The numbers that follow are not calculations or measurements: all are machine-learned estimates of what the specified method would give. Some random noise has been added.

Method: estimated HSE06; property: binding energy; structure: a substitutional Cu atom with a single Zr interstitial as its nearest neighbour in Si (remark: all defects neutral); value: about 2.6 eV.
Our estimated HSE06 estimate of the pair binding energy (energy of the isolated neutral defects minus that of the neutral pair) for interstitial Pd paired with the S interstitial at nearest-neighbour distance in SiGe, ordered as zinc blende (the real alloy is random) is 0.4 eV.
The binding energy (neutral pair relative to its separate neutral parts, positive if bound) obtained with estimated HSE06 for the first-neighbour pair formed by a single S interstitial and Be occupying one Ge site in SiGe, ordered as zinc blende (the real alloy is random) is 1.1 eV.
[estimated HSE06] The pair binding energy for SiGe, ordered as zinc blende (the real alloy is random) with Ca occupying one Ge site sitting right next to the vanadium-on-Si substitution (remark: all defects neutral) is about 3.0 eV.
Property: binding energy (separated minus paired, all defects neutral); system: SiGe containing one P atom in place of a host Si atom and one Br atom in place of a host Ge atom as nearest neighbours; estimated HSE06 value: about 1.3 eV.
The value we adopt for the estimated HSE06 pair stabilization energy (energy saved by combining two neutral defects into a neutral complex) of a defect pair in Si with a single H interstitial next to one Mo atom in an interstitial position is 1.25 eV.
Q: What is the estimated HSE06 capture energy (drop in energy on adding one neutral interstitial to the neutral cluster) for the defect in Ge (Fd-3m) made by adding one Cr atom in an interstitial position to a dopant-vacancy complex of composition C4V? A: 3.5 eV.
The predicted pairing energy (isolated neutral defects minus neutral pair, positive if bound) for a pair of adjacent defects in SiGe (F-43m) comprising a single S interstitial and the Zn-on-Si substitution, using estimated HSE06, is 1.3 eV.
As for interstitial Mo bound to a complex of one vacancy and three Al on adjoining lattice sites in Ge (Fd-3m), the capture energy (drop in energy on adding one neutral interstitial to the neutral cluster) with estimated HSE06 comes out at about 2.3 eV.
Property: binding energy (energy released when two neutral defects form a neutral pair); system: the Be_Si substitutional defect in the first coordination shell of substitutional S on the Ge site in SiGe, ordered as zinc blende (the real alloy is random); estimated HSE06 value: 2.4 eV.
Note that the estimated HSE06 binding energy (energy released when two neutral defects form a neutral pair) for a pair of adjacent defects in SiGe (F-43m) comprising substitutional Na on the Si site and the Cu-on-Si substitution is 0.9 eV.
